Estimated by a model fitted to DFT

Within ML-r²SCAN+rVV10, CoAl(110) on top of TiC(110) (rock salt structure) (remark: this method has passed no lab check, and failed one on pairs that react) is found to have a work of separation of 4.15 J/m².
Within ML-r²SCAN+rVV10, SrTiO3(100) on top of Zn2SnO4(001) [spinel (100)] is found to have a work of separation of 1.52 J/m².
Within ML-r²SCAN+rVV10, NdS(100) on top of ZrPtGe(001) is found to have a work of separation of 1.95 J/m².
Pd3Sn(100) on top of Ni3Se2(11-20) was studied in ML-r²SCAN+rVV10, where its work of separation equals 3.17 J/m².
Within ML-r²SCAN+rVV10, Fm-3m Ni(111) on P-3m1 HfS2(0001) (remark: this method failed a lab check: work of separation) is found to have a work of separation of 1.34 J/m².
CaAg(001) on top of Si(100) was studied in ML-r²SCAN+rVV10 (remark: this method failed a lab check: work of separation), where its work of separation equals 2.31 J/m².
V3B2(201) on top of Ba2MgWO6(110) was studied in ML-r²SCAN+rVV10 (remark: this method failed a lab check: work of separation), where its work of separation equals 1.9 J/m².
Within ML-r²SCAN+rVV10, Pnma Fe3C(010) on Pm-3m LaZn(110) is found to have a work of separation of 2.64 J/m².
Bi(0001) on top of KBr(001) (rock salt structure) was studied in ML-r²SCAN+rVV10 (remark: this method failed a lab check: a work of adhesion's change between two substrates), where its work of separation equals 0.24 J/m².
Within ML-r²SCAN+rVV10, Be(0001) on top of PbWO4(101) (scheelite structure) (remark: this method failed a lab check: a work of adhesion's change between two substrates) is found to have a work of separation of 0.62 J/m².
P63/mmc Zn(0001) on P63/mmc SrAgP(0001) was studied in ML-r²SCAN+rVV10 (remark: this method failed a lab check: work of separation), where its work of separation equals 1.12 J/m².
Within ML-r²SCAN+rVV10, Pm-3m LaAlO3(100) on Fd-3m Si(100) is found to have a work of separation of 2.38 J/m².